Calculated results with some random noise added

At the approximate HSE06 level, La on the Hf sublattice and the Ta-on-Hf substitution side by side in HfO2 (Pca21) shows a binding energy (positive if they attract) (between neutral defects) of 4.16 eV.
At the approximate HSE06 level, La on Al moving with a neighbouring V_Al [-3] in Al2O3 (θ-phase) (remark: The r2SCAN search in the smaller supercell gave a path whose top lies 0.3 eV above this path's highest saddle in that same cell) shows an activation energy for migration (along [0 1 0]) of 3.39 eV.
According to approximate HSE06, a complex of a Hf atom occupying an In site and Mg replacing a Zn atom in InGaZnO4 (P2/m) (an ordered alloy) has a binding energy of the complex formed via Hf_In(+1) + Mg_Zn(0) → Hf_In–Mg_Zn(+1) of 0.12 eV.
At the approximate HSE06 level, Sn occupying one Si site and substitutional Al on the Si site on neighbouring sites in diamond cubic Si (Fd-3m) (remark: Al_Si–Sn_Si(0) may not be converged) shows a E(0/-1) − E_VBM of -0.07 eV.
According to approximate HSE06, the Cl_C-C_i complex in 4H-SiC (remark: Cl_C–C_i(-1) has rearranged away from the named sites) has a pair binding energy (Cl_C(0) + C_i(-1) → Cl_C–C_i(-1)) of 3.35 eV.
According to approximate HSE06, La on Zr's site in HfZrO4 (Pc) (an ordered alloy) has a 0/-1 charge-state transition energy above the VBM of 0.83 eV.
According to approximate HSE06, F at a site normally held by O and the Ti vacancy side by side in rutile TiO2 (remark: sensitive to the host's soft mode; the host may rearrange around F_O–v_Ti(0); F_O–v_Ti can rearrange into a lower defect; the host may rearrange around v_Ti(0)) has a binding energy, neutral complex from neutral partners of 2.04 eV.
According to approximate r2SCAN, Ge_Si–V_Si pair in fluorite-type CoSi2 has a long-range migration barrier (in all three dimensions) of 2.46 eV.
At the approximate HSE06 level, Ta replacing a Zr atom next to an extra, interstitial H atom in monoclinic ZrO2 (P21/c) shows a E_B (neutral) of 2.28 eV.
At the approximate HSE06 level, Al on Si's site next to Ga on Si's site in α-quartz SiO2 (remark: the host may rearrange around Al_Si–Ga_Si(+1)) shows a transition level above valence band (+1/0) of 0.26 eV.
According to approximate HSE06, the 1NN complex of the B-on-Be substitution with substitutional B on the Be site in wurtzite BeO has a binding energy of the neutral pair of 3.45 eV.
According to approximate HSE06, the B_Ga-V_Ga complex in wurtzite GaN (remark: B_Ga–v_Ga(+2) can rearrange into a lower defect; the host may rearrange around B_Ga–v_Ga(+2); B_Ga–v_Ga can rearrange into a lower defect) has a binding energy (positive if they attract) (B_Ga(+1) + v_Ga(+1) → B_Ga–v_Ga(+2)) of 0.93 eV.